Output of a DFT surrogate for possibly hypothetical materials.

Ba<sub>2</sub>Na<sub>2</sub>NiO<sub>2</sub>Se<sub>2</sub> in No. 139 by ML-r2SCAN → effective hole mass for density of states calculations 3.7 m_e
La<sub>7</sub>Ni<sub>2</sub>Te<sub>2</sub> in No. 44 by ML-r2SCAN → VLT (10 nm film) 35 %
CaHf<sub>7</sub>O<sub>15</sub> in No. 2 by ML-r2SCAN shifted to the HSE06 gap → constringence 46
YCuAuIn in No. 160 by ML-r2SCAN → imaginary part of the dielectric constant due to interband transitions at 1.5 eV 18
interface between Rh(111) and Pd<sub>2</sub>Si(10−11) by ML-r2SCAN+rVV10 (remark: this method failed a lab check) → equilibrium wetting angle θ<sub>eq</sub> 71 degrees
Ba<sub>2</sub>GaSb<sub>2</sub> in No. 72 by ML-r2SCAN → imaginary dielectric function ε<sub>2</sub>(633 nm) 8
Sr8In2N in C2/m by ML-r2SCAN+rVV10 → N(E<sub>F</sub>) including spin-orbit coupling 0.48 per eV per atom
nickel pyrovanadate (Ni<sub>2</sub>V<sub>2</sub>O<sub>7</sub>) in No. 15, neutral oxygen vacancy by ML-r2SCAN → change in net spin moment caused by a single vacancy 1.73 μB